Estimated by a model fitted to DFT

| Crystal | Theory | Remark | Result |
|---|---|---|---|
| CoCr₂O₄(110) deposited on Li₂S(110) | estimated r2SCAN+rVV10 | - | work of interfacial separation 1.52 J m⁻² |
| ferroelectric orthorhombic HfO₂(100) deposited on Li₂Se(111) | estimated r2SCAN+rVV10 | - | work of interfacial separation 0.55 J m⁻² |
| IrGe(001) deposited on AlP(100) | estimated r2SCAN+rVV10 | this method failed a lab check: work of separation | work of interfacial separation 2.35 J m⁻² |
| YZn(110) deposited on Nb₃Au(100) | estimated r2SCAN+rVV10 | - | work of interfacial separation 3.32 J m⁻² |
| P63/mmc Ti(0001) on R-3m LiRhO2(10-14) | estimated r2SCAN+rVV10 | this method failed a lab check: work of separation | work of interfacial separation 5.75 J m⁻² |
| GaAs(110) deposited on CdSiAs₂(101) | estimated r2SCAN+rVV10 | - | work of interfacial separation 0.69 J m⁻² |
| Al(110) deposited on SrF₂(111) | estimated r2SCAN+rVV10 | this method failed a lab check: work of separation | work of interfacial separation 0.44 J m⁻² |
| tetragonal YSi₂(103) deposited on HfC(100) | estimated r2SCAN+rVV10 | - | work of interfacial separation 1.93 J m⁻² |
| SrTl(110) deposited on In(110) | estimated r2SCAN+rVV10 | - | work of interfacial separation 1.28 J m⁻² |
| TaN(101̄0) [P6̄m2] deposited on NaO(101̄0) | estimated r2SCAN+rVV10 | this method failed a lab check: work of separation | work of interfacial separation 1.24 J m⁻² |
| Cd(0001) on brookite-structured TiO₂(001) | estimated r2SCAN+rVV10 | this method failed a lab check: a work of adhesion's change between two substrates | work of separation (WoS) 0.51 J m⁻² |
| NbIr(110) deposited on MgPd(111) | estimated r2SCAN+rVV10 | - | work of interfacial separation 3.32 J m⁻² |
| Fm-3m Co2MnAl(100) on Fm-3m Rb2S(110) | estimated r2SCAN+rVV10 | this method failed a lab check: work of separation | work of interfacial separation 0.91 J m⁻² |
| CoSi(100) deposited on Co₂B(101) | estimated r2SCAN+rVV10 | - | work of interfacial separation 4.03 J m⁻² |
| HfGe₂(010) deposited on PtSn₂(110) | estimated r2SCAN+rVV10 | - | work of interfacial separation 1.93 J m⁻² |
| Ca(111) on Ta₂C(011̄2) | estimated r2SCAN+rVV10 | this method has passed no lab check, and failed one on pairs that react | work of separation (WoS) 2.23 J m⁻² |
| Li(110) on Y₂SiO₅(1̄11) | estimated r2SCAN+rVV10 | this method failed a lab check: a work of adhesion's change between two substrates | work of separation (WoS) 1.22 J m⁻² |
| Bi₂Te₂Se(0001) deposited on TlBiS₂(0001) | estimated r2SCAN+rVV10 | - | work of interfacial separation 0.26 J m⁻² |
| cubic GaN(110) deposited on TlI(010) | estimated r2SCAN+rVV10 | - | work of interfacial separation 0.61 J m⁻² |
| LaOS(110) deposited on ZnF₂(101) | estimated r2SCAN+rVV10 | - | work of interfacial separation 0.84 J m⁻² |
| Rh(111) deposited on Bi(0001) | estimated r2SCAN+rVV10 | - | work of interfacial separation 1.58 J m⁻² |
| LiPd(101̄1) deposited on Cu(100) | estimated r2SCAN+rVV10 | - | work of interfacial separation 2.73 J m⁻² |
| B₆P(0001) deposited on rhombohedral LaAlO₃(0001) | estimated r2SCAN+rVV10 | - | work of interfacial separation 2.26 J m⁻² |
| CoB(110) deposited on AgGaS₂(101) | estimated r2SCAN+rVV10 | this method failed a lab check: work of separation | work of interfacial separation 2.13 J m⁻² |